Estimates from a network trained on simulations for possibly hypothetical materials (not simulated directly)

orthorhombic LaZrO<sub>2</sub>N [#24] was studied in an ML model of an optimally tuned hybrid with spin-orbit coupling, where its estimated E<sub>gap</sub> equals 3.47 eV.

The (0001) surface of Ga2Te3Hg2C4 [P-3m1] was studied in ML-r2SCAN meta-GGA, where its r²SCAN ΔE<sub>ads</sub>(H) equals 0.90 eV.

Within ML-r2SCAN meta-GGA, hexagonal La<sub>2</sub>Mg<sub>6</sub>Ge<sub>3</sub> (lanthanum magnesium germanide) [#189] is found to have an intraband plasma frequency of 1.34 eV.

K2TaO4 [P4mm] was studied in ML-HSE06 hybrid DFT, where its estimated E<sub>gap</sub> equals 2.15 eV.

Within ML-HSE06+SOC, the junction between Zn<sub>0.875</sub>Mg<sub>0.125</sub>S<sub>0.0625</sub>Se<sub>0.9375</sub> and Ge<sub>0.71875</sub>Si<sub>0.28125</sub>, pseudomorphic on Ge(110) (remark: this method failed a lab check) is found to have a VBO (Zn<sub>0.875</sub>Mg<sub>0.125</sub>S<sub>0.0625</sub>Se<sub>0.9375</sub> − Si<sub>0.28125</sub>Ge<sub>0.71875</sub>) of -1.52 eV.

Within ML-r2SCAN+rVV10, Zn–Bi–Ti–O glass (23.7 at.% Zn, 16.3 at.% Bi, 4 at.% Ti and 56 at.% O) (remark: a learned potential made the glass) is found to have a ΔE<sub>f</sub> of -1.64 eV per atom.

A Pr-for-Ca substitution in cubic CaIn<sub>2</sub>O<sub>4</sub> (calcium indium oxide) [#227] was studied in ML-DD-RSH-CAM (remark: further charges may be stable; 4f levels left out), where its (0/-) thermodynamic transition level above the valence band edge equals 5.39 eV.

The (10-10) surface plane of hexagonal Sc<sub>2</sub>GaS (scandium gallium sulfide) [#194] was studied in ML-DFT-LDA, where its E<sub>vac</sub> − E<sub>F</sub> equals 3.49 eV.